Machine-learning estimates, not calculations

- 3C-SiC (space group F-43m), Cl on C's site next to S on C's site: ML-predicted DFT-HSE06 E_bind for Cl_{C}•• + S_{C}•• ⇌ (Cl_{C}-S_{C})•••• (energy released on pairing) -1.71 eV
- monoclinic HfO2 (space group P21/c), Li on Hf's site next to P on O's site: ML-DFT-HSE06 E_bind for Li_{Hf}′′′ + P_{O}••• ⇌ (Li_{Hf}-P_{O})× (energy released on pairing) 4.17 eV